README: all listed values are machine-learned estimates of what the stated method would give and should not be cited as calculations or measurements. Some random noise has been added.

The estimated r2SCAN value of the dopant segregation energy (best interface site relative to the semiconductor interior, negative if the interface is preferred) for a single N interstitial at the interface of Ge(111) with an overlayer of Be (remark: an idealized interface) is -2.53 eV.
With estimated HSE06, the neutral complex binding energy for the nearest-neighbour configuration of the Zn interstitial and the Te-on-N substitution in wurtzite AlN is -0.01 eV.
System: AlAs (F-43m) containing one S atom in place of a host As atom and an interstitial Ti atom as nearest neighbours; functional: estimated HSE06; binding energy (cost of moving the two defects far apart, all species neutral): 0.1 eV.
Turning to the C2V complex in Si, the estimated HSE06 overall cluster binding energy (all species neutral, positive when more stable than the fully separated parts) amounts to 1.2 eV.
Using estimated HSE06, we find that the pairwise binding energy for the S interstitial as a nearest neighbour of an extra B atom between lattice sites in germanium (remark: all defects neutral) is 1.7 eV.
Estimated r2SCAN predicts the relaxed work of adhesion for the Pd(001)/Al2O3(11-20) (corundum structure) stack with 9.8 atoms of F per square nanometre between the layers (remark: not checked against measurements) to be 2.4 J/m2.
At the estimated HSE06 level, the pair binding energy (neutral charge states, negative if unbound) for a single Sn atom replacing Si and a substitutional Cd atom on neighbouring sites in silicon is -0.30 eV.
Method: estimated HSE06; property: pair binding energy (neutral charge states, negative if unbound); structure: the 1NN complex of the Te_O substitutional defect with the La-on-Al substitution in α-Al2O3; value: 1.0 eV.
If estimated r2SCAN is used for Se at a site normally held by Si placed at the Mg-on-SiGe(110) interface (remark: an idealized interface), the resulting interfacial segregation energy (energy at the preferred interface site, taking the semiconductor interior as zero) is -1.9 eV.
Applied to the nearest-neighbour configuration of substitutional F on the S site and the Sc interstitial in bulk 2H-WS2, estimated HSE06 gives the pair stabilization energy (energy saved by combining two neutral defects into a neutral complex) as about 0.8 eV.
Here the pair binding energy (energy of the isolated neutral defects minus that of the neutral pair) for Sn substituting for La immediately neighbouring one Na atom in place of a host La atom in rhombohedral LaAlO3 is given by estimated HSE06 as 3.4 eV.
Entry for substitutional P at the interface that Si(001) forms with WB (remark: an idealized interface): estimated r2SCAN segregation energy (dopant energy at the best interface site minus that inside the semiconductor) = -1.2 eV.
If you need the defect-pair binding energy (all species neutral, positive for attraction) for a pair of adjacent defects in CaF2 comprising one P atom in place of a host F atom and substitutional Be on the Ca site, estimated HSE06 gives 2.7 eV.
Q: What is the estimated HSE06 overall binding energy for a monovacancy with one Sn and two Al substituted in its first shell in Si (Fd-3m) (remark: all defects neutral)? A: about 3.52 eV.
According to estimated HSE06, the pair binding strength (energy by which the neutral pair lies below its separate neutral constituents) for Si containing the Ba_Si substitutional defect and substitutional N as nearest neighbours equals 3.2 eV.
The value we adopt for the estimated r2SCAN segregation energy per dopant atom of the Ge-on-Si substitution sitting between the MgIn film and the Si(001) surface (remark: an idealized interface) is -0.6 eV.
Modelling a defect pair in rutile SnO2 with Cu on the Sn sublattice next to a single Li interstitial with estimated HSE06, one finds that the pair binding energy (energy of the isolated neutral defects minus that of the neutral pair) is 2.5 eV.
